Neural-network predictions for known or invented materials (not first-principles results).

When the (100) surface plane of BiCr$_{3}$(BO$_{3}$)$_{4}$ (Pa-3) is calculated with ML-r²SCAN+U, the γ$_{surf}$ is 1.12 J/m2.
When the (01-1) surface of Sb16TiO19(SeO3)7 (P1) is calculated with ML-r²SCAN, the γ$_{surf}$ is 0.27 J/m2.
When the (11-21) surface plane of YCu$_{3}$Ga$_{2}$ (P6/mmm) is calculated with ML-r²SCAN, the γ$_{surf}$ is 1.33 J/m2.
We ran ML-r²SCAN on the (01-1) surface plane of Li$_{11}$HS$_{6}$O$_{24}$ (P1) and found that its γ$_{surf}$ is 0.37 J/m2.
We ran ML-r²SCAN+rVV10 on the (10-11) surface plane of YW$_{3}$ (P6$_{3}$/mmc) and found that its γ$_{surf}$ is 2.74 J/m2.
When the (010) surface of Lu3BiO6 (Pm) is calculated with ML-GGA-PBEsol, the γ$_{surf}$ is 0.92 J/m2.
When the (010) surface of VOCl (Pmmn) is calculated with ML-r²SCAN+rVV10, the γ$_{surf}$ is 0.24 J/m2.
We ran ML-r²SCAN+rVV10 on the (001) surface plane of GeAl$_{2}$SnAs$_{4}$ (I-42m) and found that its γ$_{surf}$ is 0.80 J/m2.